Output of a DFT surrogate for materials that may not exist (not calculations).

With ML-r²SCAN, we obtain for the (10-11) facet of CuLa3S7Sn (P63) a surface energy of 0.7 J m-2. Calculations on the (10-10) facet of GeMg14Zn (P-6m2) with ML-r²SCAN yield a surface energy of 0.7 J m-2. With ML-r²SCAN+rVV10, we obtain for the (0001) facet of Li3Si8Tm4 (P-3m1) a surface energy of 0.7 J m-2. Calculations on the (20-25) facet of GePd3Sr2 (R-3m) with ML-r²SCAN yield a surface energy of 0.8 J m-2. Calculations on the (111) facet of AsPt5Tl (P4/mmm) with ML-r²SCAN yield a surface energy of 1.2 J m-2. With ML-DFT-LDA, we obtain for the (214) facet of Mg3NbPd4 (P4/mmm) a surface energy of 1.7 J m-2. With ML-r²SCAN, we obtain for the (110) facet of Co2InTe (P4/mmm) a surface energy of 0.5 J m-2. With ML-r²SCAN, we obtain for the (010) facet of Au2C3Rh2Ta (Cm) a surface energy of 1.5 J m-2. Calculations on the (0001) surface of EuIrSn2 (R-3m) with ML-RPBE yield a surface energy of 0.6 J m-2. With ML-r²SCAN, we obtain for the (001) surface of Zn2GeN2 (C2/m) a surface energy of 0.5 J m-2. Calculations on the (110) facet of AgLa3N (Pm-3m) with ML-r²SCAN yield a surface energy of 0.8 J m-2. Calculations on the (100) facet of Be3CaO4 (P-43m) with ML-r²SCAN yield a surface energy of 0.9 J m-2.